Estimates for ideal, clean interfaces

Q: What does surrogate r2SCAN+rVV10 give for cubic SnF₃ (111) covered by hexagonal titanium aluminum carbide 312 (0001) (remark: this method failed a lab check: work of separation)?
A: The ideal work of separation (W_sep) is 3.52 J/m2.

Q: What does surrogate r2SCAN+rVV10 give for cubic strontium chloride (111) covered by hexagonal CaAgAs (101̄0)?
A: The ideal work of separation (W_sep) is 0.57 J/m2.

Task: estimate the surrogate r2SCAN+rVV10 result for cubic YPt₂ (111) covered by cubic chromium (111).
Answer: ideal work of separation (W_sep) 3.71 J/m2

Task: estimate the surrogate r2SCAN+rVV10 result for cubic copper (110) covered by hexagonal hafnium (0001).
Answer: ideal work of separation (W_sep) 3.76 J/m2

Task: estimate the surrogate r2SCAN+rVV10 result for hexagonal samarium (0001) covered by hexagonal hafnium (101̄1).
Answer: ideal work of separation (W_sep) 2.7 J/m2

Task: estimate the surrogate r2SCAN+rVV10 result for hexagonal titanium diboride (101̄2) covered by hexagonal scandium diboride (101̄1).
Answer: ideal work of separation (W_sep) 3.37 J/m2

Q: What does surrogate r2SCAN+rVV10 give for R-3 ZnPdF6(12-32) on P63mc CuI(10-10)?
A: The ideal work of separation (W_sep) is 0.78 J/m2.

Task: estimate the surrogate r2SCAN+rVV10 result for cubic CoGa (111) covered by cubic rhodium (111).
Answer: ideal work of separation (W_sep) 4.34 J/m2